| crystal | space group | method | N(EF) including spin-orbit coupling [per eV per atom] |
|---|---|---|---|
| cesium magnesium chloride (Cs5Mg3Cl12) | P-62m, hexagonal | ML-r2SCAN+U+rVV10 | 0.472 |